1. magnesium bromide (0001) on BaCu2O2(100): ML-r²SCAN+rVV10 (remark: this method failed a lab check) work of separation W_sep 0.26 J m-2
2. beryllium sulfide (110) on antimony trisulfide (100): ML-r²SCAN+rVV10 (remark: this method failed a lab check) work of separation W_sep 0.24 J m-2
3. lanthanum oxysulfide (0001) on aluminum(100), fit 4: ML-r²SCAN+rVV10 (remark: this method failed a lab check) work of separation W_sep 1.12 J m-2
4. niobium diarsenide (001) on tungsten carbide (10-10): ML-r²SCAN+rVV10 (remark: this method failed a lab check) work of separation W_sep 3.70 J m-2
5. Cmcm HfTe5(010) on F-43m BeSe(110): ML-r²SCAN+rVV10 (remark: this method failed a lab check) work of separation W_sep 0.20 J m-2
6. Bi4Se3(0001) on lead zirconate (001): ML-r²SCAN+rVV10 (remark: this method failed a lab check) work of separation W_sep 0.45 J m-2
7. hexagonal molybdenum ditelluride (0001) on ScAlN2(110) [wurtzite (10-10)]: ML-r²SCAN+rVV10 (remark: this method failed a lab check) work of separation W_sep 0.55 J m-2
8. Fm-3m KBr(100) on F-43m GaP(100): ML-r²SCAN+rVV10 (remark: this method failed a lab check) work of separation W_sep 0.34 J m-2
9. rubidium hexachloroplumbate (110) on hexagonal boron nitride (0001): ML-r²SCAN+rVV10 (remark: this method failed a lab check) work of separation W_sep 0.19 J m-2
10. scandium arsenide (100) on germanium(110): ML-r²SCAN+rVV10 (remark: this method failed a lab check) work of separation W_sep 1.06 J m-2
11. copper germanium sulfide (010) on tin dioxide (100), fit 2: ML-r²SCAN+rVV10 (remark: this method failed a lab check) work of separation W_sep 0.80 J m-2
12. PdCoO2(01-12) on palladium tetrafluoride (100): ML-r²SCAN+rVV10 (remark: this method failed a lab check) work of separation W_sep 1.95 J m-2
13. CdZnTe2(001) [zincblende (100)] on cesium auride (110): ML-r²SCAN+rVV10 (remark: this method failed a lab check) work of separation W_sep 0.62 J m-2
14. LuIr2(111) on tin dioxide (110): ML-r²SCAN+rVV10 (remark: this method failed a lab check) work of separation W_sep 3.15 J m-2
15. ZrNi3(10-11) on aluminum nitride (0001)A, fit 2: ML-r²SCAN+rVV10 (remark: this method failed a lab check) work of separation W_sep 3.89 J m-2
16. MnIr(112) on copper scandium oxide (11-20): ML-r²SCAN+rVV10 (remark: this method failed a lab check) work of separation W_sep 2.04 J m-2
17. iron(100) on platinum monogermanide (001), fit 2: ML-r²SCAN+rVV10 (remark: this method failed a lab check) work of separation W_sep 2.97 J m-2
18. tetragonal zirconia(101) on thallium bismuth sulfide (0001), fit 2: ML-r²SCAN+rVV10 (remark: this method failed a lab check) work of separation W_sep 0.24 J m-2
19. titanium aluminum carbide 312 (0001) on cubic lanthanum aluminate (110): ML-r²SCAN+rVV10 (remark: this method failed a lab check) work of separation W_sep 2.57 J m-2
20. yttrium disilicate (010) on molybdenum diselenide (0001): ML-r²SCAN+rVV10 (remark: this method failed a lab check) work of separation W_sep 0.45 J m-2
21. gallium arsenide (110) on rhombohedral copper aluminum oxide (11-20): ML-r²SCAN+rVV10 (remark: this method failed a lab check) work of separation W_sep 0.70 J m-2
22. rubidium selenide (111) on LaCu2(0001): ML-r²SCAN+rVV10 (remark: this method failed a lab check) work of separation W_sep 0.66 J m-2
23. Fm-3m Ag(100) on I-43m Ca4Al6O13(100): ML-r²SCAN+rVV10 (remark: this method failed a lab check) work of separation W_sep 0.59 J m-2
24. calcium tungstate (001) on cubic lanthanum aluminate (100): ML-r²SCAN+rVV10 (remark: this method failed a lab check) work of separation W_sep 1.58 J m-2